Machine-learning estimates, not calculations

Within ML-r²SCAN+rVV10, a WC (10-10) [P-6m2]/NbIr (101) [P4/mmm] junction is found to have a work of separation of 5.06 J/m².
an Ag (100) [Fm-3m]/TmMg (110) [Pm-3m] junction was studied in ML-r²SCAN+rVV10, where its work of separation equals 2.36 J/m².
a Pm (0001) [P6_3/mmc]/CuSe2 (101) [Pnnm] junction was studied in ML-r²SCAN+rVV10, where its work of separation equals 3.49 J/m².
a PtTe (0001) [R-3m]/CoSn2 (110) [I4/mcm] junction was studied in ML-r²SCAN+rVV10, where its work of separation equals 0.75 J/m².
Within ML-r²SCAN+rVV10, TiAl (101) deposited on ZrSi2 (001) (remark: this method has passed no lab check, and failed one on pairs that react) is found to have a work of separation of 3.13 J/m².
Within ML-r²SCAN+rVV10, a Ni2Si (100) [Pnma]/CaH2 (100) [Pnma] junction (remark: this method failed a lab check: work of separation) is found to have a work of separation of 2.39 J/m².
Within ML-r²SCAN+rVV10, P63/mmc Co(0001) on Pm-3n Mo3Si(100) is found to have a work of separation of 4.37 J/m².
a TiIr3 (100) [Pm-3m]/Mo2B (101) [I4/mcm] junction was studied in ML-r²SCAN+rVV10, where its work of separation equals 6.01 J/m².
Within ML-r²SCAN+rVV10, P6/mmm NbB2(0001) on Im-3m K(110) is found to have a work of separation of 1.45 J/m².
a ZrH2 (112) [I4/mmm]/GeAsSe (001) [Pnna] junction was studied in ML-r²SCAN+rVV10 (remark: this method failed a lab check: work of separation), where its work of separation equals 0.96 J/m².
a BeO (11-20) [P6_3mc]/Y6WO12 (10-11) [R-3] junction was studied in ML-r²SCAN+rVV10, where its work of separation equals 1.5 J/m².
a GeO2 (110) [P4_2/mnm]/Li2Se (110) [Fm-3m] junction was studied in ML-r²SCAN+rVV10, where its work of separation equals 1.37 J/m².
Within ML-r²SCAN+rVV10, I4/mcm W5Si3(101) on Pm-3m ScPd3(111) is found to have a work of separation of 3.78 J/m².
a Pm (0001) [P6_3/mmc]/TaN (100) [Fm-3m] junction was studied in ML-r²SCAN+rVV10, where its work of separation equals 2.45 J/m².
Within ML-r²SCAN+rVV10, a ThS2 (001) [Pnma]/RuGa2 (010) [Fddd] junction is found to have a work of separation of 1.32 J/m².
a Cr (100) [Im-3m]/YGe3 (001) [Cmcm] junction was studied in ML-r²SCAN+rVV10, where its work of separation equals 2.69 J/m².
a Co (0001) [P6_3/mmc]/MgPd (111) [Pm-3m] junction was studied in ML-r²SCAN+rVV10, where its work of separation equals 2.83 J/m².
Pd(111) on TaSi2(11−21) (C40 structure) was studied in ML-r²SCAN+rVV10 (remark: this method has passed no lab check, and failed one on pairs that react), where its work of separation equals 4.62 J/m².
Within ML-r²SCAN+rVV10, AgMg (110) deposited on quartz-structured GeO2 (0001) (remark: this method failed a lab check: a work of adhesion's change between two substrates) is found to have a work of separation of 0.58 J/m².
Immm V3B4(110) on Cmcm SrSn(010) was studied in ML-r²SCAN+rVV10, where its work of separation equals 1.52 J/m².
a V (110) [Im-3m]/Co2FeSi (110) [Fm-3m] junction was studied in ML-r²SCAN+rVV10, where its work of separation equals 5.37 J/m².
Fd-3m Si(110) on P-3m1 BaMg2As2(0001) was studied in ML-r²SCAN+rVV10, where its work of separation equals 1.08 J/m².
Within ML-r²SCAN+rVV10, a HoMg (100) [Pm-3m]/W2B (001) [I4/mcm] junction is found to have a work of separation of 3.89 J/m².
Within ML-r²SCAN+rVV10, a Co2Si (001) [Pnma]/HoHg (100) [Pm-3m] junction is found to have a work of separation of 3.62 J/m².